Machine-learning estimates, not calculations

4H-SiC in P63mc, Sn on C's site next to Sn on C's site
functional: ML-estimated DFT-HSE06
E$_{b}$ (neutral pair from neutral constituents, positive means attraction): -0.48 eV

monoclinic zirconium dioxide in No. 14, As on the O site paired with Mo on the Zr site
functional: estimated DFT-HSE06
remark: shallow levels aren't counted
charge-state transition level (2-/-) referenced to the VBM: 4.68 eV

HfO2 in Pca21, Ca on Hf's site next to I on O's site
functional: ML-DFT-HSE06
remark: shallow levels aren't counted
charge-state transition level (3-/-) under the CBM: 0.71 eV

aluminum nitride, migration of the C interstitial, charge state 0
functional: ML-predicted DFT-r2SCAN
migration barrier: 1.83 eV

corundum aluminum oxide, migration of the W interstitial, charge state 0
functional: surrogate DFT-HSE06
migration barrier: 2.59 eV